Estimates, from a fitted model

For each compound: ML-estimated band gap [electronvolts]; ML-estimated compression modulus [GPa]
PbTe0.9O0.1 | 0.35 42
ReSeO | 1.02 150
Zn0.45Mn0.55Ga2Se4 | 2.45 47
GaAs0.06Sb0.94 | 0.66 57
Al1.94Ga0.06O3 | 8.43 240
GaN0.83As0.17 (space group P6_3mc) | 2.10 160
Cs1.56Tl0.44CdCl4 | 4.15 23
Li0.5SiPb1.75Se0.4S3.6 | 2.07 36
Co0.03Zn2.97N2 | 1.34 150
ErI2.85Br0.15 | 3.47 15
Ba3Tm2O5F2 | 5.36 90
KGeAsS5 | 2.45 19
Mg0.85Mn0.15SiN2 | 4.29 180
CsMgBr0.2Cl2.8 | 8.14 21
YBi2HO4 | 2.43 75
CaZrO0.2S2.8 | 2.23 77
K4Ge(PO3)4 | 6.12 36
Cs0.5K0.5ReO4 | 4.49 19
EuIr3.94Ru0.06In2Ge4 | 0.24 140
Cu2MoO4 | 2.44 69
Ag3SbSe3 | 1.61 26
NaGa3S7Ge | 3.39 36
K4PbBr6 | 3.85 13
Ba0.6Sr0.4Ti0.35Zr0.65O3 | 3.54 150